# Approximate values from a learned model for real and hypothetical materials (not calculations)

When I4/mcm Ta2B(101) on Ccce AuSn4(010) is calculated with ML-r²SCAN+rVV10 (remark: this method failed a lab check), the work of separation is 2.85 J/m².